Surrogate-model predictions

Calculations on Hf6InSb2 in P-62m, hexagonal with ML-r2SCAN yield a bulk modulus of 122 GPa. With ML-r2SCAN+rVV10, we obtain for SnCl2 in P63/m a bulk modulus of 16.2 GPa. With ML-r2SCAN, we obtain for Hf2TaN2 in R3m, rhombohedral a bulk modulus of 253 GPa. With ML-r2SCAN+rVV10, we obtain for CoMgVO4 in Imma, orthorhombic a bulk modulus of 181 GPa. Calculations on Ga2Fe5SnC in P2/m, monoclinic with ML-r2SCAN yield a bulk modulus of 129 GPa. With ML-r2SCAN+U, we obtain for Zr3Fe2B6TeO20 in P-1, triclinic a bulk modulus of 152 GPa. With ML-r2SCAN, we obtain for Ru2GaGe2 in P-3m1, trigonal a bulk modulus of 172 GPa. With ML-r2SCAN+rVV10, we obtain for BaSc4Te2As4S9 in P-1, triclinic a bulk modulus of 38.0 GPa. Calculations on MnAgAs in P4/mmm, tetragonal with ML-r2SCAN yield a bulk modulus of 77 GPa. Calculations on NaMgH3 in Pm-3m with ML-r2SCAN yield a bulk modulus of 40.1 GPa. With ML-r2SCAN, we obtain for La2PdBa6 in R3m, rhombohedral a bulk modulus of 11.6 GPa. With ML-r2SCAN+rVV10, we obtain for Cu2TeI4 in P-42m, tetragonal a bulk modulus of 18.6 GPa. Calculations on LaNdSrO4 in P3m1 with ML-r2SCAN+U yield a bulk modulus of 109 GPa. With ML-r2SCAN, we obtain for Y3NiAg2Ga3 in P-62m, hexagonal a bulk modulus of 89 GPa. With ML-r2SCAN, we obtain for La2MoN2 in Cmmm, orthorhombic a bulk modulus of 128 GPa. With ML-r2SCAN, we obtain for SrAsP in P63/mmc, hexagonal a bulk modulus of 48.4 GPa. With ML-r2SCAN, we obtain for MgIn5Ru4 in P4/mmm, tetragonal a bulk modulus of 129 GPa. With ML-r2SCAN, we obtain for Mn4In3Cu3Ni2 in P3m1, trigonal a bulk modulus of 111 GPa. With ML-r2SCAN, we obtain for Rb4Sr2Ta3NbO14 in Amm2, orthorhombic a bulk modulus of 100 GPa. Calculations on Ti2V3ZnP2N2 in P3m1, trigonal with ML-r2SCAN yield a bulk modulus of 176 GPa. Calculations on RbAgHfS3 in C2, monoclinic with ML-r2SCAN yield a bulk modulus of 35.0 GPa. Calculations on InGa3S5 in P1, triclinic with ML-r2SCAN+rVV10 yield a bulk modulus of 30.1 GPa. Calculations on Ba2TaNb4O9 in P4/mmm, tetragonal with ML-r2SCAN yield a bulk modulus of 196 GPa. Calculations on NiPdAs2 in I4/mcm, tetragonal with ML-r2SCAN yield a bulk modulus of 133 GPa.